Neural-network predictions for real and hypothetical materials

With ML-r²SCAN, we obtain for Nd3Ru4Ti13 (Pm-3n, no. 223) a heat of formation of -0.19 eV atom⁻¹.
With ML-r2SCAN+rVV10, we obtain for KOsONCl5 (P3, no. 143) a heat of formation of -1.03 eV atom⁻¹.